Estimates for ideal, clean interfaces

tetragonal Pt2Si(100) on a hexagonal Mg(10-11) substrate | surrogate r2SCAN+rVV10 | ideal work of separation: 2.83 J m⁻²
cubic PrCd(110) on a rhombohedral Bi(0001) substrate | surrogate r2SCAN+rVV10 | ideal work of separation: 1.17 J m⁻²
hexagonal Ti3Al(10-10) on a monoclinic MoO2(010) substrate | surrogate r2SCAN+rVV10 | ideal work of separation: 4.54 J m⁻²
Tl(0001) on Ta2Si(112) (CuAl2 structure) | surrogate r2SCAN+rVV10 (remark: this method has passed no lab check, and failed one on pairs that react) | ideal work of separation: 1.76 J m⁻²
orthorhombic NiB(010) on a cubic PrB6(111) substrate | surrogate r2SCAN+rVV10 | ideal work of separation: 2.05 J m⁻²
orthorhombic IrGe(001) on a tetragonal SrHCl(001) substrate | surrogate r2SCAN+rVV10 (remark: this method failed a lab check: work of separation) | ideal work of separation: 0.33 J m⁻²
cubic Rb2SnCl6(100) on a cubic LuN(100) substrate | surrogate r2SCAN+rVV10 | ideal work of separation: 0.24 J m⁻²
C2/m Ni3Sn4(100) on Amm2 BaTiO3(100) | surrogate r2SCAN+rVV10 (remark: this method failed a lab check: work of separation) | ideal work of separation: 1.47 J m⁻²
cubic ThGe(100) on a cubic Ti3InN(111) substrate | surrogate r2SCAN+rVV10 | ideal work of separation: 2.52 J m⁻²
P4/mmm MnPd(001) on Im-3m W(110) | surrogate r2SCAN+rVV10 | ideal work of separation: 4.57 J m⁻²
cubic NbN(100) on a hexagonal SrCuAs(0001) substrate | surrogate r2SCAN+rVV10 (remark: this method failed a lab check: work of separation) | ideal work of separation: 0.74 J m⁻²
P6/mmm ScB2(0001) on P6222 TaGe2(0001) | surrogate r2SCAN+rVV10 | ideal work of separation: 4.06 J m⁻²
orthorhombic HfGe2(010) on a cubic RbBr(100) substrate | surrogate r2SCAN+rVV10 (remark: this method failed a lab check: work of separation) | ideal work of separation: 0.32 J m⁻²
orthorhombic NbB(010) on a tetragonal TiAl(101) substrate | surrogate r2SCAN+rVV10 | ideal work of separation: 4.02 J m⁻²
trigonal Ti2O(01-11) on a trigonal SiTe2(01-11) substrate | surrogate r2SCAN+rVV10 | ideal work of separation: 2.34 J m⁻²
tetragonal TaNi2(001) on a rhombohedral Ti8C5(01-12) substrate | surrogate r2SCAN+rVV10 | ideal work of separation: 4.6 J m⁻²
tetragonal TaNi2(112) on a cubic InAs(100) substrate | surrogate r2SCAN+rVV10 (remark: this method failed a lab check: work of separation) | ideal work of separation: 3.27 J m⁻²
hexagonal VP(10-10) on a tetragonal Hf2Si(101) substrate | surrogate r2SCAN+rVV10 | ideal work of separation: 3.16 J m⁻²
R-3m Pt3Te4(0001) on P63/mmc Nb2AlC(0001) | surrogate r2SCAN+rVV10 | ideal work of separation: 2.56 J m⁻²
Pd(001) coating on Sr-terminated SrZrO3(101) | surrogate r2SCAN+rVV10 (remark: this method failed a lab check: a work of adhesion's change between two substrates) | ideal work of separation: 1.27 J m⁻²
Pm-3m TbMg(110) on Fm-3m MgS(100) | surrogate r2SCAN+rVV10 (remark: this method failed a lab check: work of separation) | ideal work of separation: 0.93 J m⁻²
rhombohedral Ti5Al2C3(0001) on a hexagonal PbI2(0001) substrate | surrogate r2SCAN+rVV10 (remark: this method failed a lab check: work of separation) | ideal work of separation: 1.46 J m⁻²
orthorhombic TaNi3(001) on a hexagonal MoC(11-20) substrate | surrogate r2SCAN+rVV10 | ideal work of separation: 4.47 J m⁻²
Pm-3m NiAl(110) on P-4m2 Ga2AsP(100) [zincblende (110)] | surrogate r2SCAN+rVV10 (remark: this method failed a lab check: work of separation) | ideal work of separation: 1.52 J m⁻²